compound & method & remark & result \\
\hline
Na$_2$Se(110) [Fm$\bar{3}$m]/GaAs(111)B [F$\bar{4}$3m], fit 2 & ML-r2SCAN+rVV10 with HSE06 band edges & - & valence band step from GaAs to Na$_2$Se -1.45 eV \\
RuGa$_2$(111) [Fddd]/InAs(111)A [F$\bar{4}$3m] & ML-r2SCAN+rVV10 with HSE06 band edges & - & valence band step from InAs to RuGa$_2$ 0.76 eV \\
R-3m CaCN2(01-12) on F-43m GaSb(110) & ML-r2SCAN+rVV10 with HSE06 band edges & - & valence band step from GaSb to CaCN$_2$ -2.23 eV \\
BaTiO$_3$(100) [P4mm]/Sb$_2$Te$_3$(0001) [R$\bar{3}$m] & ML-r2SCAN+rVV10 with HSE06 band edges & - & valence band step from Sb$_2$Te$_3$ to BaTiO$_3$ -2.01 eV \\
MgBe$_2$N$_2$(0001) [P$\bar{3}$m1]/Bi$_2$S$_3$(100) [Pnma] & ML-r2SCAN+rVV10 with HSE06 band edges & - & valence band step from Bi$_2$S$_3$ to MgBe$_2$N$_2$ 0.79 eV \\
I4/mmm Ca4P2O(101) on R-3m Bi2Te2Se(0001) & ML-r2SCAN+rVV10 with HSE06 band edges & - & valence band step from Bi$_2$Te$_2$Se to Ca$_4$P$_2$O 0.54 eV \\
GdTaO$_4$(001) [P2/c]/Cu$_2$GeSe$_3$(010) [Cc] & ML-r2SCAN+rVV10 with HSE06 band edges & 4f levels left out & valence band step from Cu$_2$GeSe$_3$ to GdTaO$_4$ -3.59 eV \\
P42/mnm MnO2(101) on R-3c AlF3(0001), fit 3 & ML-r2SCAN+rVV10 with HSE06 band edges & - & valence band step from AlF$_3$ to MnO$_2$ 3.52 eV \\
YOF(01$\bar{1}$2) [R$\bar{3}$m]/RuP$_2$(101) [Pnnm] & ML-r2SCAN+rVV10 with HSE06 band edges & - & valence band step from RuP$_2$ to YOF -3.12 eV \\
AlInAs$_2$(100) [P$\bar{4}$m2] [zincblende (110)]/HfSiO$_4$(110) [I4$_1$/amd] & ML-r2SCAN+rVV10 with HSE06 band edges & - & valence band step from HfSiO$_4$ to AlInAs$_2$ 4.49 eV \\
LiBr(100) [Fm$\bar{3}$m]/XeF$_2$(101) [I4/mmm] & ML-r2SCAN+rVV10 with HSE06 band edges & - & valence band step from XeF$_2$ to LiBr 1.77 eV \\
F-43m InSb(110) on Fd-3m MgAl2O4(111) & ML-r2SCAN+rVV10 with HSE06 band edges & - & valence band step from MgAl$_2$O$_4$ to InSb 3.02 eV \\